Q: What does ML-r2SCAN+rVV10 give for PbClF(001) on Fe3Al(110) (remark: this method failed a lab check)?
A: The work of separation is 0.83 J/m2.

Q: What does ML-r2SCAN+rVV10 give for cubic HfO2(111) on ZrMo2O8(20-1) (remark: this method failed a lab check)?
A: The work of separation is 1.77 J/m2.

Task: estimate the ML-r2SCAN+rVV10 result for Cmc21 Si2N2O(110) on Fm-3m Ir(111) (remark: this method failed a lab check).
Answer: work of separation 2.31 J/m2

Q: What does ML-r2SCAN+rVV10 give for hexagonal ZnS(0001)A [4H polytype] on Si(111) (remark: this method failed a lab check)?
A: The work of separation is 2.05 J/m2.